Surrogate-model predictions

1. anatase TiO2, defect pair of B replacing Ti and the vanadium interstitial: surrogate hybrid DFT (HSE06) (remark: shallow levels aren't counted) transition level above valence band (+3/+2) 0.65 eV
2. AlN (P63mc), mobile interstitial Mo in the +4 charge state, wurtzite: ML-r2SCAN energy barrier for diffusion (excluding formation) 2.25 eV
3. zinc-blende AlAs (F-43m), K on Al's site next to interstitial K: ML-HSE06 (remark: shallow levels aren't counted) ε(0/-1) above the valence band maximum 0.7 eV
4. B1 MgO, Hf on Mg's site next to interstitial Fe: ML-estimated HSE06 binding energy associated with Hf_Mg(+2) + Fe_i(+3) → Hf_Mg–Fe_i(+5) -2.36 eV
5. monoclinic ZrO2 (P21/c), Se occupying one O site and a single O interstitial side by side: estimated HSE06 binding energy with pair and constituents neutral 1.05 eV
6. 3C-SiC, Fe at an interstitial site and a single Te atom replacing C on neighbouring sites: ML-estimated HSE06 (remark: shallow levels aren't counted) ε(+2/+1) referenced to the valence band edge 2.2 eV
7. ZnO (P63mc), vanadium migration by the interstitial mechanism, wurtzite, charge 0: ML-estimated hybrid DFT (HSE06) migration barrier 1.07 eV
8. ZnTe, interstitial Pd atom [+2], zinc-blende: ML-predicted r2SCAN migration energy 0.77 eV
9. hexagonal La2O3, Co interstitial [+3]: ML-estimated HSE06 migration enthalpy 1.45 eV
10. NiSi (Pnma), C_Si–V_Si pair, orthorhombic: ML-r2SCAN migration barrier 1.32 eV
11. Y2O3 (Ia-3), +2 state of S in interstitial configuration, bixbyite: ML-estimated HSE06 kinetic barrier to long-range diffusion 1.85 eV
12. α-Al2O3, Mg replacing an Al atom paired with Sn substituting for Al: surrogate HSE06 binding energy evaluated at mid-gap 0.57 eV
13. zinc-blende SiGe (F-43m), nearest-neighbour pair of the La_Ge substitutional defect and an extra K atom between lattice sites, an ordered alloy: ML-HSE06 (remark: shallow levels aren't counted) transition level above valence band (+2/+1) 0.14 eV
14. silicon, nearest-neighbour configuration of Pt substituting for Si and Pd occupying one Si site: ML-predicted HSE06 pair binding energy for a Fermi level at the valence band's top 0.7 eV
15. zinc-blende InP (F-43m), complex of an iron atom occupying an indium site and silicon on the indium site: ML-estimated HSE06 binding energy for all-neutral constituents 0.92 eV
16. zinc-blende GaP, N atom occupying a P site next to a Cr interstitial: surrogate HSE06 binding energy for N_P(0) + Cr_i(-1) → N_P–Cr_i(-1) 0.53 eV
17. Ge-I, complex formed by a F interstitial defect and vanadium on a lattice site: surrogate HSE association energy (positive = bound) for neutral pair from neutral constituents 1.59 eV
18. β-Ga2O3 (C2/m), Te at a site normally held by O paired with substitutional Hf on the Ga site at nearest-neighbour distance: surrogate HSE06 complex binding energy, Hf_Ga(+1) + Te_O(+4) → Hf_Ga–Te_O(+5) -1.29 eV
19. zinc-blende BAs, Li on the B site paired with a B vacancy in charge state +1: ML-estimated r2SCAN kinetic barrier to long-range diffusion 3.24 eV
20. fluorite CeO2, F on O's site next to Sr on Ce's site: ML-HSE06 (remark: shallow levels aren't counted) (+1/-1) level measured from the valence band maximum 0.78 eV
21. Cu2O, interstitial Al atoms [+1], cuprite: surrogate HSE06 energy barrier for diffusion (excluding formation) 0.97 eV
22. HfZrO4 (Pc), N substituting for O and Lu on the Hf sublattice side by side, an ordered alloy: ML-HSE06 complex binding energy, Lu_Hf(-1) + N_O(-1) → Lu_Hf–N_O(-2) -0.36 eV
23. CaF2, K_i with charge +1, fluorite-type: ML-estimated r2SCAN kinetic barrier to long-range diffusion 2.04 eV
24. Si3N4 (P63/m), oxygen migration by the interstitial mechanism, β-phase, charge +2: ML-estimated r2SCAN hopping barrier for long-range diffusion 1.35 eV